Machine-learning estimates, not calculations

ML-estimated hybrid DFT (HSE06) predicts that interstitial In diffusion in rhombohedral LaAlO3 (charge state +3) has a migration barrier of 1.25 eV. ML-hybrid DFT (HSE06) predicts that interstitial N diffusion in monoclinic ZrO2 (charge state +1) has a migration barrier of 2.47 eV. estimated DFT (r2SCAN) gives interstitial Ti diffusion in MgO (charge state +1) a migration barrier of 0.97 eV. surrogate DFT (r2SCAN) predicts that interstitial Mo diffusion in garnet Y3Al5O12 (charge state 0) has a migration barrier of 1.14 eV. ML-estimated DFT (r2SCAN) gives migration of the C_O–V_O pair in tetragonal SnO (charge state -2) a migration barrier of 2.11 eV. estimated DFT (r2SCAN) gives migration of the Ti_Zn–V_Zn pair in zinc-blende ZnS (charge state 0) a migration barrier of 1.55 eV. surrogate hybrid DFT (HSE06) predicts that B migration by the interstitial mechanism in AlAs (F-43m) (zinc-blende, charge 0) has a migration barrier of 0.74 eV. surrogate DFT (r2SCAN) predicts that migration of the Hf_N–V_N pair in WC-type TaN has a migration barrier of 4.79 eV. ML-estimated DFT (r2SCAN) gives interstitial In diffusion in zircon-type ZrSiO4 (charge state +1) a migration barrier of 0.16 eV. ML-DFT (r2SCAN) gives interstitial Co diffusion in ordered zinc-blende Si0.5Ge0.5 (charge state 0) a migration barrier of 0.38 eV. surrogate DFT (r2SCAN) predicts that Sn migration by the interstitial mechanism in WSe2 (P63/mmc) (bulk 2H, charge +2) has a migration barrier of 1.53 eV. ML-predicted DFT (r2SCAN) gives interstitial Co diffusion in 3C-SiC (charge state 0) a migration barrier of 1.79 eV. ML-estimated DFT (r2SCAN) predicts that interstitial Mg diffusion in orthorhombic Si2N2O (charge state 0) has a migration barrier of 0.72 eV. ML-DFT (r2SCAN) gives migration of the Ga_Pt–V_Pt pair in Pt a migration barrier of 1.25 eV. estimated hybrid DFT (HSE06) gives migration of the Cd_Ga–V_Ga pair in β-Ga2O3 (charge state -4) a migration barrier of 2.03 eV. ML-predicted DFT (r2SCAN) gives migration of the Cl_N–V_N pair in GaN (charge state +3) a migration barrier of 3.85 eV. estimated DFT (r2SCAN) predicts that interstitial Ge diffusion in wurtzite BeO (charge state +2) has a migration barrier of 1.38 eV. ML-estimated DFT (r2SCAN) predicts that migration of the Zn_Si–V_Si pair in Si (charge state +2) has a migration barrier of 1.21 eV. ML-predicted DFT (r2SCAN) predicts that interstitial Cr diffusion in ordered ferroelectric Hf0.5Zr0.5O2 (charge state 0) has a migration barrier of 2.09 eV. ML-estimated DFT (r2SCAN) predicts that migration of the S_N–V_N pair in AlN (charge state +4) has a migration barrier of 2.8 eV. ML-DFT (r2SCAN) predicts that migration of the Ru_Si–V_Si pair in orthorhombic NiSi has a migration barrier of 1.92 eV. surrogate DFT (r2SCAN) predicts that migration of the F_C–V_C pair in diamond-cubic C (charge state +1) has a migration barrier of 5.61 eV. ML-predicted DFT (r2SCAN) gives interstitial K diffusion in hexagonal BN (charge state +1) a migration barrier of 0.27 eV. estimated DFT (r2SCAN) gives migration of the Sb_Ti–V_Ti pair in anatase TiO2 (charge state -3) a migration barrier of 2.48 eV.